Estimated by a model fitted to DFT

We ran ML-r2SCAN+rVV10 on Im-3m Mo(100) on P6/mmm MgB2(0001) and found that its work of separation (WoS) is 5.77 J/m2.
We ran ML-r2SCAN+rVV10 on Fm-3m TiC(100) on I-42d AgInTe2(110) (remark: this method failed a lab check: work of separation) and found that its work of separation (WoS) is 0.75 J/m2.
When Zr5Si3(10-10) on top of ScAl3(100) is calculated with ML-r2SCAN+rVV10, the work of separation (WoS) is 3.15 J/m2.
We ran ML-r2SCAN+rVV10 on Sn(100) on MoSi2(001) (molybdenum disilicide structure) (remark: this method has passed no lab check, and failed one on pairs that react) and found that its interfacial cleavage energy is 1.59 J/m2.